{"formula": "amorphous SiO2/HfO2 with an oxide layer of Ra, at 3.6×10¹⁴ cations/cm²", "xc": "ML-r²SCAN", "remark": "a learned potential made the glass; this method failed a lab check; the HfO2 is largely crystalline", "ΔV_T [V]": -1.120}
{"formula": "C4H5AgHf4O3", "sg": "P21", "xc": "ML-r²SCAN+rVV10", "effective mass of electrons [m₀]": 2.13}